According to ML-r2SCAN+rVV10 with HSE06 band edges, Ti (0001) on TiO2 (101) (rutile type) has an n-type Schottky barrier height of 0.38 eV.

According to ML-DFT-r2SCAN, a neutral vacant La site (VLa) in La5Rh2 (C2/c, #15) (La-rich growth conditions) has an E_f of 1.81 eV.

At the ML-DFT-r2SCAN level, CCd2N2P2Pu (P212121, #19) shows an ε_elec from r2SCAN of 10.0.

According to an ML model of a dielectric-dependent hybrid + spin-orbit coupling, the junction between β-AlGa0.75In0.25O3 and β-In0.5Al1.5O3, pseudomorphic on β-Al0.5Ga1.5O3(−201) (remark: this method failed a lab check) has a conduction-band edge of β-Al1.5In0.5O3 above that of β-AlIn0.25Ga0.75O3 of 0.35 eV.